ML-r2SCAN+rVV10 gives a Hf<sub>2</sub>S(0001) [P6<sub>3</sub>/mmc]/MoSi<sub>2</sub>(001) [I4/mmm] junction a work function difference (film minus the substrate) of -0.09 eV.